Estimates from a network trained on simulations for known or invented materials

We ran ML-r2SCAN on monoclinic GeTe₁₆SeO₄₉ [Cm] (at 300 K) and found that its isotopically pure lattice thermal conductivity is 13.1 W/(m K).
We ran ML-r2SCAN on monoclinic Sr₂CrC₆N₁₁ [P2₁] (at 300 K) and found that its isotopically pure lattice thermal conductivity is 1.27 W/(m K).
We ran ML-r2SCAN+U on Hg4NiO6 [R-3c] (at 300 K) and found that its isotopically pure lattice thermal conductivity is 3.15 W/(m K).
When tetragonal BeInAlSe₄ [I4̄] is calculated with ML-r2SCAN+rVV10, the average lattice thermal conductivity κL at 300 K without isotope scattering (Boltzmann transport equation, r2SCAN) is 8.4 W/(m K).
We ran ML-r2SCAN on cubic AgAl₃O₅ [Pm3̄m] (at 300 K) and found that its isotopically pure lattice thermal conductivity is 6.7 W/(m K).
We ran ML-r2SCAN on Pr3Si2Te8I [C2/c] (at 300 K) and found that its isotopically pure lattice thermal conductivity is 0.51 W/(m K).
We ran ML-r2SCAN on trigonal NaLaMg₆S₈ [P3̄m1] (temperature: 300) and found that its average lattice thermal conductivity κL at 300 K without isotope scattering (Boltzmann transport equation, r2SCAN) is 7.1 W/(m K).
We ran ML-r2SCAN on triclinic Rb₂Pb₂Sn₂O₇ [P1̄] and found that its average lattice thermal conductivity κL at 300 K without isotope scattering (Boltzmann transport equation, r2SCAN) is 1.46 W/(m K).